Estimates, from a fitted model

For each compound: ML-estimated energy of formation [eV/atom]; ML-estimated melting point T_m [kelvin]; ML-estimated highest optical phonon frequency [cm⁻¹]; ML-estimated Debye θ [K]; ML-estimated volume per atom [Å³/atom]
Cd1 Cu1 S2, -0.48 1170 329 244 21
Ge1 Mg2 Mn1 O6, -2.4 1715 763 625 10.2
Cd3 Sc5, -0.30 1418 230 296 23
Cd1 N6, 0.57 533 2170 245 14.4
La1.5Y0.5Zr2O7 (Fd-3m), -3.9 2439 767 521 14.0
C1 Ni2 (Fm-3m), 0.07 1418 723 448 9.2
Ca1 Pd3, -0.54 1591 218 264 17.0
Al3 Cr2 Lu2 O15 Pr3, -3.4 2353 772 526 11.2
Br6 Rb3 Tl1, -1.5 667 170 112 38
tungsten tetrafluoride, -2.4 701 677 255 13.1
Sb2S5, -0.21 681 429 207 25
Hf1 Zn1, -0.29 1555 167 276 18.1
Ce2 Ga1 Gd3 O14 Ta2, -3.5 2176 804 397 13.2
Cd3Se2 (P-421m), -0.45 1013 204 174 26
CsRb2 (P63/mmc), -0.04 330 132 49.5 98
F16 Ti7, -3.4 1319 532 434 11.9
Er2 Mn2 S7, -1.5 1401 398 287 20
Mn0.83Cu0.17O, -1.8 1741 489 453 10.9
B5 Tl1, 0.08 1739 1189 456 10.2
Pb1 Pr2 Pt2, -1.0 1710 154 188 24
V5C3, -0.57 2529 707 722 10.1
Hf3 In4 (R-3), -0.31 1537 196 235 22
H4 La6 S4, -1.7 1743 679 294 21
MgP (P63/mmc), -0.68 1466 405 461 19.6